formula & symmetry & functional & bulk elastic modulus [GPa] \\
\hline
orthorhombic HfTc4Ge2 & Cmmm & ML-r²SCAN & 210 \\
CaOsSi$_{2}$ & Cmcm & ML-r²SCAN & 112 \\
CuNi4Be2Ta & P4/nmm & ML-r²SCAN & 204 \\
LaNRu$_{2}$Si$_{2}$ & C222 & ML-r²SCAN & 171 \\
F$_{2}$N$_{2}$Pd & C2/m & ML-r²SCAN+rVV10 & 20.0 \\
NbRh$_{3}$Ta$_{2}$ & Pmma & ML-r²SCAN & 251 \\
LiRb8O12(PO4)8 & P-1 & ML-r²SCAN+U & 17.0 \\
Ir$_{2}$S$_{5}$Sn & P2/m & ML-r²SCAN+rVV10 & 58 \\